- Mg4Bi15Sb5Au16 [P2/m]: ML-r²SCAN+rVV10, from the Fermi surface mean intraband plasma frequency 4.0 eV
- Rh3Co3W2 [Pm]: ML-r2SCAN meta-GGA plasma frequency ωp 2.6 eV
- TlAu2Nb4CN [R3m]: ML-r2SCAN meta-GGA plasma frequency ωp 3.5 eV
- IrRh9Mn2 [P4/mmm]: ML-r²SCAN, from the Fermi surface mean intraband plasma frequency 4.4 eV
- TiTa4Zr12Y3N24 [Cmcm]: ML-r2SCAN meta-GGA plasma frequency ωp 2.5 eV
- Y6Cu5Si9Pt9Rh [P-42m]: ML-r2SCAN meta-GGA plasma frequency ωp 4.0 eV
- Sc15Si6Ir3Ru2Se12 [P4/mmm]: ML-r2SCAN meta-GGA plasma frequency ωp 2.3 eV
- SnGaCa4 [C2/m]: ML-r2SCAN meta-GGA plasma frequency ωp 2.6 eV
- ZnBa2Li [R3m]: ML-r2SCAN meta-GGA plasma frequency ωp 2.5 eV
- AgPd4Mg [C2/m]: ML-r2SCAN meta-GGA plasma frequency ωp 5.3 eV
- LaRhCd3 [P21/m]: ML-r2SCAN meta-GGA plasma frequency ωp 3.5 eV
- Pd16Sn10In3Ca3 [I4_1/amd]: ML-r2SCAN meta-GGA plasma frequency ωp 3.4 eV
- Ga4Zn2Sm [Immm]: ML-r2SCAN meta-GGA plasma energy ħω_p (r2SCAN) 5.1 eV
- Ga3Hf2Si [Immm]: ML-r2SCAN meta-GGA plasma frequency ωp 4.5 eV
- Mg9Sc4P3 [R-3m]: ML-r2SCAN meta-GGA plasma energy ħω_p (r2SCAN) 3.3 eV
- PdLaAs [P6_3/mmc]: ML-r2SCAN meta-GGA plasma frequency ωp 1.2 eV
- FeZrP [P-62m]: ML-r2SCAN meta-GGA plasma frequency ωp 1.9 eV
- Al4Ta [Cm]: ML-r2SCAN meta-GGA plasma frequency ωp 3.0 eV
- RhCr3P4 [Pm]: ML-r2SCAN meta-GGA plasma frequency ωp 1.9 eV
- Ir2Rh3Y2B4 [I4]: ML-r2SCAN meta-GGA plasma frequency ωp 3.2 eV
- Sr4Pt3Fe [Pmm2]: ML-r2SCAN meta-GGA plasma frequency ωp 2.1 eV
- WNb2C2 [C2/m]: ML-r2SCAN meta-GGA plasma frequency ωp 4.6 eV
- Y8CuNi3C4 [P-3m1]: ML-r2SCAN meta-GGA plasma frequency ωp 2.1 eV
- Sr3NiPt3 [Imm2]: ML-r2SCAN meta-GGA plasma frequency ωp 2.8 eV